NiY2GeO6 (No. 14) by ML-r2SCAN+U → longitudinal sound velocity 7.2 km/s
SnHfO4 (No. 88) by ML-DFT (r2SCAN) → real part of the refractive index 2.1